Within ML-GW (G0W0@HSE06), Ag₂CdSnTe₃Se in #8 is found to have a predicted electronic band gap of 0.7 eV. Within ML-DFT-HSE06, AgC₄PN₄I₂ in #57 is found to have a predicted electronic band gap of 4.2 eV. Within ML-DFT-HSE06, Sr₁₄Ga₅B₂Ru₃O₃₂ in #19 is found to have a predicted electronic band gap of 2.4 eV. Within ML-DFT-HSE06, Mg4TeSe2S in I-42m is found to have a predicted electronic band gap of 3.3 eV. Within ML-GW (G0W0@r2SCAN), Ta₄Ir₅As₅ in #1 is found to have a predicted electronic band gap of 1.0 eV. Mn₂Cl₃F in #12 was studied in ML-DFT-HSE06, where its predicted electronic band gap equals 4.9 eV. CsZn₄(BO₃)(PO₄)₂ in #11 was studied in ML-DFT-HSE06, where its predicted electronic band gap equals 5.4 eV. Within ML-DFT-HSE06, ZnHfPd2 in I41/amd is found to have a predicted electronic band gap of 0.0 eV.